tetragonal Mg2CuIn (I4/mmm, #139) / ML-r²SCAN / bare plasma frequency ω_pl 7.50 eV
Ba2LaCu2Si2Au6 (Cmmm) / ML-r²SCAN / bare plasma frequency ω_pl 3.94 eV
orthorhombic VFe3Ga (Cmcm, #63) / ML-r²SCAN / bare plasma frequency ω_pl 3.58 eV
cubic Zr6NiGa (Pm-3, #200) / ML-r²SCAN / bare plasma frequency ω_pl 3.26 eV
orthorhombic YScAl2As4 (C2221, #20) / ML-r2SCAN+rVV10 / bare plasma frequency ω_pl 1.93 eV
Hf4Zr4Ti5N6 (I41/a) / ML-r²SCAN / r2SCAN plasma frequency 2.47 eV
tetragonal HoRh2Cu2 (I4/mmm, #139) / ML-r²SCAN / bare plasma frequency ω_pl 4.00 eV
rhombohedral Ta3Co7B2 (R-3m, #166) / ML-r²SCAN / bare plasma frequency ω_pl 2.19 eV
tetragonal Sr5Ga2Bi (I4/mcm, #140) / ML-r2SCAN+rVV10 / bare plasma frequency ω_pl 1.46 eV
rhombohedral Ba2Fe12Si5 (R-3m, #166) / ML-r²SCAN / bare plasma frequency ω_pl 2.36 eV
trigonal MnMo6As6Pd2Pt6 (P-3m1, #164) / ML-r²SCAN / bare plasma frequency ω_pl 2.70 eV
tetragonal Ba2AlAu3Ga4 (P-4m2, #115) / ML-r²SCAN / bare plasma frequency ω_pl 4.51 eV
SrZn (Cmcm) / ML-r²SCAN / bare plasma frequency ω_pl 4.29 eV
orthorhombic TiSe (Pnma, #62) / ML-r²SCAN / bare plasma frequency ω_pl 1.66 eV
monoclinic YNi2B2 (C2/c, #15) / ML-r²SCAN / bare plasma frequency ω_pl 3.27 eV
monoclinic Ba3Ag4Ga2 (C2/m, #12) / ML-r²SCAN / bare plasma frequency ω_pl 2.78 eV
Y2Ir2Cu (Immm) / ML-r²SCAN / bare plasma frequency ω_pl 3.86 eV
hexagonal Ba2SrAg6 (P6/mmm, #191) / ML-r²SCAN / bare plasma frequency ω_pl 4.18 eV
YNiIrSi2 (I-4m2) / ML-r²SCAN / bare plasma frequency ω_pl 4.23 eV
cubic CrMg2Zr (F-43m, #216) / ML-r²SCAN / bare plasma frequency ω_pl 3.04 eV
monoclinic U2Tl2AgPt2S4 (C2/m, #12) / ML-r2SCAN+rVV10 / bare plasma frequency ω_pl 1.38 eV
orthorhombic CaYGa2 (Amm2, #38) / ML-r²SCAN / bare plasma frequency ω_pl 2.91 eV
tetragonal RuTaGe (P4/nmm, #129) / ML-r²SCAN / bare plasma frequency ω_pl 3.75 eV
tetragonal Sc8TcCu2 (I4/mmm, #139) / ML-r²SCAN / bare plasma frequency ω_pl 1.74 eV
orthorhombic YbSc4Ni2HgP2 (Amm2, #38) / ML-r²SCAN / bare plasma frequency ω_pl 2.37 eV
cubic Ca6Pd13Au4 (Im-3m, #229) / ML-r²SCAN / bare plasma frequency ω_pl 3.38 eV
tetragonal Sc2AuGa (P4mm, #99) / ML-r²SCAN / bare plasma frequency ω_pl 3.85 eV
ZrSnGe (I41/amd) / ML-r²SCAN / bare plasma frequency ω_pl 4.53 eV
hexagonal Sc2Ga3Al (P63/mmc, #194) / ML-r²SCAN / bare plasma frequency ω_pl 3.82 eV
tetragonal Sr2LaZr2CrFe3C6 (I-4, #82) / ML-r²SCAN / bare plasma frequency ω_pl 1.52 eV
Cu14AuGa (Amm2) / ML-r²SCAN / bare plasma frequency ω_pl 6.87 eV
cubic Sb3TeSe3 (I-43m, #217) / ML-r²SCAN / bare plasma frequency ω_pl 3.38 eV